Machine-learning estimates, not calculations

CaF2 [Fm-3m], Re on Ca's site next to interstitial Mn | surrogate HSE06 (remark: shallow levels aren't counted) | transition level ε(5+/4+) measured from the VBM: 1.94 eV
polar orthorhombic hafnium oxide [Pca21], Al_{Hf}-As_{Hf} associate | surrogate HSE06 | binding energy for (Al_{Hf}–As_{Hf}) (q = +1) from Al_{Hf} (q = 0) + As_{Hf} (q = +1) (energy cost of separating the pair): 0.45 eV
α-alumina [R-3c], Cl_{O}-F_{i} associate | surrogate HSE06 | binding energy for (Cl_{O}–F_{i}) (q = 0) from Cl_{O} (q = +1) + F_{i} (q = -1) (energy cost of separating the pair): 1.05 eV
rutile titanium dioxide, F_{O}-Zn_{Ti} associate | ML-HSE06 | binding energy for (F_{O}–Zn_{Ti}) (q = +2) from F_{O} (q = +1) + Zn_{Ti} (q = +1) (energy cost of separating the pair): 0.24 eV
Cu2O [Pn-3m], F on O's site next to S on O's site | surrogate HSE06 | binding energy for Fermi level at the conduction band minimum (energy cost of separating the pair): 0.19 eV
A-type lanthanum oxide, Y_{La}-Be_{i} associate | ML-predicted HSE06 | binding energy for (Y_{La}–Be_{i}) (q = 0) from Y_{La} (q = 0) + Be_{i} (q = 0) (energy cost of separating the pair): 0.18 eV
bixbyite indium oxide [Ia-3], Ge_{In}-Cl_{i} associate | surrogate HSE06 | binding energy for (Ge_{In}–Cl_{i}) (q = +2) from Ge_{In} (q = +1) + Cl_{i} (q = +1) (energy cost of separating the pair): -0.14 eV
4H-SiC [P63mc], O on C's site next to Zr on C's site | ML-estimated HSE06 | binding energy for neutral defects (energy cost of separating the pair): 1.55 eV
ZrO2 [P42/nmc], Ba migration by the interstitial mechanism, tetragonal, charge +2 | estimated r2SCAN | migration barrier: 2.31 eV
silicon, Be_{i}-N_{i} associate | ML-HSE06 | binding energy for (Be_{i}–N_{i}) (q = -1) from Be_{i} (q = 0) + N_{i} (q = -1) (energy cost of separating the pair): 1.68 eV
SiGe [F-43m], aluminum hopping between interstitial positions, ordered zinc-blende, q=0 | ML-estimated r2SCAN | migration barrier: 1.38 eV
2H-tungsten diselenide, La_{W}-O_{Se} associate | ML-HSE06 | binding energy for (La_{W}–O_{Se}) (q = -2) from La_{W} (q = -2) + O_{Se} (q = 0) (energy cost of separating the pair): 0.86 eV
HfZrO4 [Pc], Ge on Zr's site next to S on O's site, an ordered alloy | ML-estimated HSE06 (remark: shallow levels aren't counted) | transition level ε(6+/4+) measured from the VBM: 1.03 eV
wurtzite GaN [P63mc], Na on Ga's site next to interstitial H | ML-predicted HSE06 | binding energy for neutral defects (energy cost of separating the pair): 4.42 eV
zinc-blende ZnS [F-43m], Hf on Zn's site next to Ti on Zn's site | ML-estimated HSE06 | binding energy for Fermi level at the valence band maximum (energy cost of separating the pair): -1.56 eV
GaAs [F-43m], Hf migration by the interstitial mechanism, zinc-blende, charge +2 | ML-predicted HSE06 | migration barrier: 1.82 eV
aluminum nitride, La_{Al}-N_{i} associate | estimated HSE06 (remark: shallow levels aren't counted) | transition level ε(0/-) measured from the VBM: 2.68 eV
h-boron nitride [P63/mmc], N_{B}-Ni_{i} associate | estimated HSE06 (remark: shallow levels aren't counted) | transition level ε(2+/+) measured from the VBM: 0.36 eV
InP [F-43m], vanadium migration by the interstitial mechanism, zinc-blende, charge +3 | estimated r2SCAN | migration barrier: 1.38 eV
beta-gallium oxide [C2/m], Ge_{Ga}-C_{i} associate | surrogate HSE06 | binding energy for (Ge_{Ga}–C_{i}) (q = -1) from Ge_{Ga} (q = +1) + C_{i} (q = 0) + 2 e⁻ (energy cost of separating the pair): 0.18 eV
silicon nitride [P63/m], iron hopping between interstitial positions, β-phase, q=+2 | ML-predicted r2SCAN | migration barrier: 0.47 eV
B4 ZnO, complex of a boron substitutional on zinc and an interstitial fluorine atom | ML-HSE06 (remark: shallow levels aren't counted) | transition level ε(+/0) measured from the VBM: 0.4 eV
rhombohedral LaAlO3 [R-3c], Sr on Al's site next to interstitial Mn | estimated HSE06 | binding energy for (Sr_{Al}–Mn_{i}) (q = +2) from Sr_{Al} (q = -1) + Mn_{i} (q = +3) (energy cost of separating the pair): 0.89 eV
α-quartz germanium dioxide, Cl_{O}-P_{Ge} associate | surrogate HSE06 | binding energy for (Cl_{O}–P_{Ge}) (q = +2) from Cl_{O} (q = +1) + P_{Ge} (q = +1) (energy cost of separating the pair): -1 eV